Calculated results with some random noise added

At the approximate HSE06 level, Ba on Hf's site next to W on Hf's site in m-HfO2 (remark: the host may rearrange around Ba_Hf(0)) shows a binding energy (positive if they attract) (between neutral defects) of 3.99 eV.
According to approximate HSE06, a Be_Ga substitution next to S substituting for O in β-Ga2O3 in C2/m has an energy gain upon Be_Ga(-1) + S_O(+2) → Be_Ga–S_O(+1) of 1.85 eV.
At the approximate HSE06 level, Al on Ga's site next to Ca on Ga's site in wurtzite GaN in P63mc shows a binding energy for E_F pinned at the conduction band's bottom of -0.08 eV.